# Neural-network predictions for materials that may not exist (not calculations)

orthorhombic BaSr2Ge9Se12 (space group Ibca) was studied in ML-r²SCAN+rVV10, where its electron effective mass m* equals 0.4 m0. Bi(0001) on a ZnF2(110) substrate was studied in ML-r²SCAN+rVV10 with HSE06 band edges, where its φBn equals 0.7 eV. A neutral Sc vacancy in Sc3InN (space group Pm-3m) (Sc-rich) was studied in ML-r2SCAN, where its formation energy equals 2.2 eV. non-crystalline TiO2-GeO2-SiO2 (molar ratio 69:16:15) was studied in ML-r²SCAN+rVV10 (remark: a learned potential made the glass), where its mass density ρm equals 3.6 g/cm^3.